Predictions of a model fitted to DFT for known or invented materials (not calculations)

We ran ML-r2SCAN+rVV10 on TmAgMgTe3 (space group P21/m) and found that its average electron effective mass is 0.42 m_0.
When the (111) surface plane of MgAl2Sb2Te4S3 (space group Fdd2) is calculated with ML-r2SCAN+rVV10, the surface formation energy is 0.36 J m⁻².
We ran ML-r2SCAN+rVV10 on the Zn(0001) [P63/mmc]/SnNb2O6(001) [C2/c] interface (remark: this method failed a lab check) and found that its ideal work of separation is 0.52 J m⁻².
When a neutral O vacancy defect in ordered Hf0.875Zr0.125O2 (space group I-4m2) (O-rich chemical potentials) is calculated with ML-r2SCAN, the defect formation enthalpy ΔHf is 6.26 eV.